| compound | space group | system | functional | remark | result |
|---|---|---|---|---|---|
| monoclinic CsSiAsN₂O₇ | P2₁ | - | ML-r2SCAN shifted to the HSE06 gap | - | lowest photon energy with direct absorption coefficient α_dir ≥ 10 μm⁻¹ 5.6 eV |
| YNbNiP | Pmmm | - | ML-r2SCAN | - | small-sphere absorption in water over the 400–700 nm range 15 μm²/μm³ |
| RbLi2SbCl6 | R-3 | - | ML-r2SCAN+rVV10 shifted to the HSE06 gap | - | Abbe value 18 |
| monoclinic IrGe | C2/m | - | ML-r2SCAN | - | ε″ (interband, 5 eV) 12 |
| tetragonal Ca₂PtMn₃Ga₄ | P4̄m2 | - | ML-r2SCAN | - | ε2 at 633 nm 18 |
| amorphous Ca60Ta40 oxide | - | - | ML-r2SCAN+rVV10 | a learned potential made the glass | mean cation coordination number 6.0 |
| Ti4NbInCo5P | Pmmm | - | ML-r2SCAN | - | spin polarisation at the Fermi level 76 % |
| monoclinic Ba₂Cu₂Te₂S | C2/m | - | ML-r2SCAN+rVV10 shifted to the HSE06 gap | - | lowest photon energy with direct absorption coefficient α_dir ≥ 10 μm⁻¹ 2.5 eV |
| monoclinic Ag₂Ga₂GeTe₆ | Cc | - | ML-r2SCAN | - | κ_min 0.35 W m⁻¹ K⁻¹ |
| NpZr3N6 | R-3 | - | ML-r2SCAN | - | m*_DOS,h 18 mₑ |
| Pm-3m VIr3(100) on Fm-3m KCl(100) | - | - | ML-r2SCAN+rVV10 with HSE06 band edges | this method failed a lab check | p-SBH 4.8 eV |
| tetragonal Cs₃CaSi₄ | P4̄m2 | - | ML-HSE06 | - | estimated electronic band gap Eg with SOC included 1.4 eV |
| cubic Ta₃PtGa₂C | Fd3̄m | - | ML-r2SCAN | - | DOS at EF 0.29 per eV per atom |
| tetragonal SrNaIn₂ | I4/mmm | - | ML-r2SCAN | - | bulk resistivity times mean free path along the axis where the product is largest 47 ×10⁻¹⁶ Ω m² |
| orthorhombic NaHfTl₃Zn₃F₁₄ | Immm | at 300 kelvin | ML-r2SCAN | - | lattice thermal conductivity κL for 100 nm grains 0.7 W m⁻¹ K⁻¹ |
| Ba3Sr2CdSe6O18 | P-1 | at 300 K | ML-r2SCAN | - | four-phonon scattering as a percentage of all scattering of heat-carrying phonons 16 |